# Predictions of a model fitted to DFT for possibly hypothetical materials (not simulated directly)

Rb2PdGe2 (rubidium palladium germanide) in Cmcm, (110) face by ML-r2SCAN → VBM depth below vacuum 1.74 eV
SrxPb1−xZrO3 (x = 0.5)/LaInO3 interface on SrTiO3(001) by an ML model of a dielectric-dependent hybrid + spin-orbit coupling (remark: this method failed a lab check) → barrier height for holes going from Sr0.5Pb0.5ZrO3 to LaInO3 0.77 eV
Co12Ni3Sn9Mo4 in P63/m by ML-r2SCAN → αV/3 at 300 K 11.9 ×10⁻⁶ K⁻¹
ML MoSSe (S side down) supported on Nb(110) by ML-r2SCAN+rVV10 with HSE06 band edges (remark: this method failed a lab check) → electron Schottky barrier 0.66 eV
calcium in nickel at 700 K by ML-r2SCAN → Gibbs free energy of grain boundary segregation -1.60 eV
barium in molybdenum at 550 K by ML-r2SCAN → Gibbs free energy of grain boundary segregation -2.55 eV
potassium titanyl arsenate in P2_1/c by ML-r2SCAN → static dielectric constant ε0 15.1
Ba3Ra9La8O24 (barium radium lanthanum oxide) in P-1 by ML-r2SCAN → predicted band gap Eg 3.10 eV